Crystal & Space group & Theory & Formation energy from the elements [eV per atom] \\
\hline
In₈W₇Se₂₂ & F4̄3m & ML-hybrid DFT (HSE06) & -0.5 \\
MgRh₂Ni & Fm3̄m & ML-DFT (r2SCAN) & -0.2 \\
La₂MgPd₃Sn₄ & Fm3̄m & ML-DFT (r2SCAN) & -0.8 \\
Cd₄S₇ & R3 & ML-hybrid DFT (HSE06) & -0.4 \\
YNi₂ & P3 & ML-DFT (r2SCAN) & -0.3 \\
K₂RaAlCu₃Te₄S & Imm2 & ML-HSE06+D3 & -0.9 \\
Mg₈Co₃Pd₂ & C2/m & ML-DFT (r2SCAN) & -0.1 \\
Pt₃GaO₈ & R3̄m & ML-r2SCAN+rVV10 & -0.8 \\
Rb₂UBr₅F & Cm & ML-r2SCAN+U & -2.2 \\
La7Ga3N2 & Cmmm & ML-optB86b-vdW & -0.8 \\
ScNi₂LaO₇ & Imma & ML-r2SCAN+U & -2.2 \\
Sc₂WC₂Cl & P6₃/mmc & ML-DFT (r2SCAN) & -0.9 \\